Mg8Be3CrN9 [Cm]
functional: ML-r²SCAN+rVV10, quasi-harmonic to first order
average linear CTE at 300 K (r2SCAN): 8.1 ×10⁻⁶ K⁻¹

BaRaTiO4 [Pnma]
functional: ML-r²SCAN, quasi-harmonic to first order
average linear CTE at 300 K (r2SCAN): 13.4 ×10⁻⁶ K⁻¹

Cs2AgFeF6 [Fm-3m]
functional: ML-r²SCAN, quasi-harmonic to first order
average linear CTE at 300 K (r2SCAN): 22.9 ×10⁻⁶ K⁻¹

SrNbN2 [P63/mmc]
functional: ML-r²SCAN, quasi-harmonic to first order
average linear CTE at 300 K (r2SCAN): 10.3 ×10⁻⁶ K⁻¹

ScCuRe3W6C11 [Pm]
functional: ML-r²SCAN, quasi-harmonic to first order
average linear CTE at 300 K (r2SCAN): 4.8 ×10⁻⁶ K⁻¹

CoPt7N16 [R-3]
functional: ML-r²SCAN, quasi-harmonic to first order
average linear CTE at 300 K (r2SCAN): 4.8 ×10⁻⁶ K⁻¹

KCr5S8 [C2/m]
functional: ML-r²SCAN+rVV10, quasi-harmonic to first order
average linear CTE at 300 K (r2SCAN): 11.7 ×10⁻⁶ K⁻¹

CsNbO2 [P63/mmc]
functional: ML-r²SCAN+rVV10, quasi-harmonic to first order
average linear CTE at 300 K (r2SCAN): 10.2 ×10⁻⁶ K⁻¹

Os2SnSi3 [C2221]
functional: ML-r²SCAN, quasi-harmonic to first order
average linear CTE at 300 K (r2SCAN): 6.3 ×10⁻⁶ K⁻¹

SnSi3O8 [Immm]
functional: ML-r2SCAN meta-GGA
direction-averaged coefficient of linear thermal expansion (CLTE) at 300 K: 5.3 ×10⁻⁶ K⁻¹

La9Zr4V2Te3 [Immm]
functional: ML-r²SCAN, quasi-harmonic to first order
average linear CTE at 300 K (r2SCAN): 10.8 ×10⁻⁶ K⁻¹

Fe3Te [Pm-3m]
functional: ML-r2SCAN meta-GGA
direction-averaged coefficient of linear thermal expansion (CLTE) at 300 K: 18.5 ×10⁻⁶ K⁻¹

LaIn3O6 [I-42d]
functional: ML-r²SCAN+U
direction-averaged coefficient of linear thermal expansion (CLTE) at 300 K: 7.0 ×10⁻⁶ K⁻¹

RbAgRe2O8 [C2/m]
functional: ML-r²SCAN, quasi-harmonic to first order
average linear CTE at 300 K (r2SCAN): 19.7 ×10⁻⁶ K⁻¹

Co3Pd [P-6m2]
functional: ML-r2SCAN meta-GGA
direction-averaged coefficient of linear thermal expansion (CLTE) at 300 K: 13.6 ×10⁻⁶ K⁻¹

Th4BP3 [Pm-3m]
functional: ML-r²SCAN, quasi-harmonic to first order
average linear CTE at 300 K (r2SCAN): 7.4 ×10⁻⁶ K⁻¹